crystal  symmetry  case  theory  remark  result
Cd3UO6  R-3  (01-12) surface  ML-r2SCAN+rVV10  -  surface energy γ 1.1 J m⁻²
Cr<sub>2</sub>HgAl<sub>2</sub>F<sub>14</sub>  #15  -  ML-r2SCAN+U  -  m<sub>e</sub>* 2.0 mₑ
glassy SiScON (31.1 at.% Si, 3.8 at.% Sc, 59.2 at.% O and 5.9 at.% N)  -  -  ML-HSE06  a learned potential made the glass  predicted energy gap including band tails 5.0 eV
alpha-Li<sub>3</sub>BO<sub>3</sub>  -  chlorine atom occupying an oxygen lattice site  ML-r2SCAN with HSE06 band edges  further charges may be stable  (+/0) level relative to the valence band maximum 5.0 eV
In4Pd5Sn4  P21  -  ML-r2SCAN  -  enthalpy of formation -0.4 eV per atom
ML α-In<sub>2</sub>Se<sub>3</sub> (octahedral In down)/VS<sub>2</sub>  -  -  ML-r2SCAN+rVV10 with HSE06 band edges  this method failed a lab check  Schottky barrier Φ<sub>n</sub> 0.2 eV
BaCuScTe2Se  Cmcm  F on Te's site, in the growth that favours it most  ML-r2SCAN+rVV10 with HSE06 band edges  further charges may be stable  formation energy with the Fermi level at midgap 1.8 eV
VCu<sub>2</sub>KTe<sub>4</sub>  #40  -  ML-r2SCAN  -  electronic contribution to the dielectric constant from r2SCAN 9
glassy SiZrON (32.3 at.% Si, 8.6 at.% Zr, 14.2 at.% O and 45 at.% N)  -  -  ML-r2SCAN with HSE06's shift  a learned potential made the glass; this method failed a lab check  predicted band gap energy by the Tauc method 3.5 eV
tetragonal TiAl<sub>3</sub>(112) on top of As<sub>2</sub>Se<sub>3</sub>(100) [C2/m]  -  -  ML-r2SCAN+rVV10 with HSE06 band edges  this method failed a lab check  Schottky barrier Φ<sub>n</sub> 0.5 eV
glassy SiZnON (36.4 at.% Si, 2.3 at.% Zn, 33.7 at.% O and 27.6 at.% N)  -  -  ML-r2SCAN+rVV10  a learned potential made the glass  E<sub>form</sub> -2.0 eV per atom
glassy silicon boron phosphorus oxide (B/(Si+B+P) = 0.18, P/(Si+B+P) = 0.12)  -  -  ML-r2SCAN+rVV10  a learned potential made the glass  elastic modulus 54 GPa